Surrogate-model predictions

According to ML-HSE06, a B_C substitution next to interstitial F in 4H-SiC has a charge-neutral pair binding energy of 3.18 eV. According to ML-estimated HSE06, the C interstitial and I on the O sublattice side by side in monoclinic ZrO2 has a pair binding energy (I_O(+1) + C_i(-2) → I_O–C_i(-1)) of 0.89 eV. According to ML-estimated HSE06, the 1NN complex of a single Se atom replacing O with an interstitial H atom in monoclinic HfO2 has a binding energy (positive if they attract) (between neutral defects) of 0.43 eV. At the estimated HSE06 level, the 1NN complex of the Mg_Si substitutional defect with the Cl interstitial in c-Si shows a defect-pair binding energy for Mg_Si(0) + Cl_i(+1) → Mg_Si–Cl_i(+1) of 1.53 eV.